compound	space group	case	functional	result
SrTh2N3F	#166	(01-12) face	ML-DFT (r2SCAN)	estimated electronic band gap of the surface 1.55 eV
zinc calcium oxide (ZnCa4O5)	#71	-	ML-r2SCAN+U	lattice vibrational free energy at 1000 K -256 meV/atom